# Output of a DFT surrogate for materials that may not exist (not first-principles results)

[ML-r2SCAN+U] MnIn2SnO6 [R3]: vib. free energy (298 K) = 34 meV/atom
[ML-DFT-r2SCAN] lithium hexafluoroplumbate [P4_2/mnm, tetragonal]: vib. free energy (298 K) = 14 meV/atom
[ML-DFT-r2SCAN] Sb2Te3O7 [P-1]: vib. free energy (298 K) = 12 meV/atom
[ML-DFT-r2SCAN] Mn2Sb3Te [Pm, monoclinic]: vib. free energy (298 K) = -47 meV/atom